# Learned estimates of DFT results for possibly hypothetical materials

Sr3Pt2Zn (Pnma), neutral Pt vacancy, Pt-rich by ML-GGA-PBEsol → energy of formation 1.84 eV
TlBSe3 (Cc), neutral Se vacancy, Se-rich by ML-r2SCAN+rVV10 → energy of formation 1.15 eV
Ag5In2O6 (P-31m, no. 162), neutral O vacancy, O-rich by ML-r²SCAN → energy of formation 1.13 eV
Hg3ThRu2O9 (C2/c, no. 15), neutral O vacancy, O-rich by ML-r²SCAN → energy of formation 2.53 eV
NaBTeO5 (P21/c), neutral O vacancy, O-rich by ML-r²SCAN → energy of formation 2.07 eV
La2Te2O7 (P3121, no. 152), neutral O vacancy, O-rich by ML-r²SCAN → energy of formation 2.70 eV
copper germanium selenide (Imm2, no. 44), neutral Cu vacancy, Cu-rich by ML-r²SCAN → energy of formation 0.26 eV
HgZn3Te4 (I-42m, no. 121), neutral Te vacancy, Te-rich by ML-r2SCAN+rVV10 → energy of formation 2.18 eV
Ag2MgSnTe4 (I-42m), neutral Te vacancy, Te-rich by ML-r²SCAN → energy of formation 1.66 eV
La6Sc5Ti2Bi3Ir10 (Cmmm, no. 65), neutral Ir vacancy, Ir-rich by ML-r2SCAN+rVV10 → energy of formation 1.31 eV
Cu(BrO3)2 (Pa-3), neutral O vacancy, O-rich by ML-r2SCAN+rVV10 → energy of formation 0.79 eV
Tl3LiSe2 (P21/c), neutral Tl vacancy, Tl-rich by ML-r2SCAN+rVV10 → energy of formation 1.22 eV
SiPO3 (P21), neutral O vacancy, O-rich by ML-r²SCAN → energy of formation 4.53 eV
Ir2Al2Sn (P63/mmc, no. 194), neutral Al vacancy, Al-rich by ML-r²SCAN → energy of formation 2.66 eV
Ni2MoSb (P63/mmc, no. 194), neutral Ni vacancy, Ni-rich by ML-r²SCAN → energy of formation 0.28 eV
AgCd2InSe4 (Cm, no. 8), neutral Se vacancy, Se-rich by ML-r2SCAN+rVV10 → energy of formation 1.66 eV
La6BiSb2Se3 (C2/m), neutral Se vacancy, Se-rich by ML-r2SCAN+rVV10 → energy of formation 5.17 eV
Zn2SiO5 (Imm2, no. 44), neutral O vacancy, O-rich by ML-r²SCAN → energy of formation 1.50 eV
Be3Sr3Pt2 (P4/mmm, no. 123), neutral Sr vacancy, Sr-rich by ML-r²SCAN → energy of formation 1.42 eV
Ba6MgIn2 (C2/m, no. 12), neutral Mg vacancy, Mg-rich by ML-r²SCAN → energy of formation 0.30 eV
Cu2HgSnS4 (I-42m, no. 121), neutral S vacancy, S-rich by ML-r²SCAN → energy of formation 1.44 eV
Sc5Bi4Te (Immm, no. 71), neutral Te vacancy, Te-rich by ML-r2SCAN+rVV10 → energy of formation 4.02 eV
La2NbO4 (I4/m, no. 87), neutral O vacancy, O-rich by ML-r²SCAN → energy of formation 6.11 eV
OsIrClTeS2 (P21, no. 4), neutral S vacancy, S-rich by ML-r2SCAN+rVV10 → energy of formation 3.25 eV
Y2In3N5 (P63/mmc, no. 194), neutral N vacancy, N-rich by ML-r²SCAN → energy of formation 0.63 eV
La2CoN2 (I4/mmm, no. 139), neutral Co vacancy, Co-rich by ML-r²SCAN → energy of formation 0.84 eV
Y2MgSi2 (P4/mbm, no. 127), neutral Y vacancy, Y-rich by ML-r²SCAN → energy of formation 4.05 eV
Tl20As12Se3S9 (R3m, no. 160), neutral Tl vacancy, Tl-rich by ML-r2SCAN+rVV10 → energy of formation 0.85 eV
Mg2CdSe3 (Cmc21, no. 36), neutral Se vacancy, Se-rich by ML-r²SCAN → energy of formation 3.54 eV
SrSi2S5 (I-42d, no. 122), neutral Sr vacancy, Sr-rich by ML-r2SCAN+rVV10 → energy of formation 7.66 eV
ScNiGa2 (Cmcm), neutral Ga vacancy, Ga-rich by ML-r²SCAN → energy of formation 2.44 eV
Hf7VN8 (Fm-3m, no. 225), neutral vanadium vacancy, V-rich by ML-r²SCAN → energy of formation 0.79 eV